Machine-learning estimates, not calculations

alpha-Al<sub>2</sub>O<sub>3</sub>, F–Fe defect pair (F<sub>O</sub>–Fe<sub>Al</sub>) | ML-estimated hybrid DFT (HSE06) | binding energy (positive if bound) for neutral defects: 4.64 eV
β-Ga<sub>2</sub>O<sub>3</sub> (C2/m, monoclinic), Ca–Mo defect pair (Ca<sub>Ga</sub>–Mo<sub>Ga</sub>) | surrogate hybrid DFT (HSE06) | binding energy (positive if bound) for (Ca<sub>Ga</sub>-Mo<sub>Ga</sub>)<sup>1+</sup> formed from Ca<sub>Ga</sub><sup>1-</sup> + Mo<sub>Ga</sub><sup>2+</sup>: 0.91 eV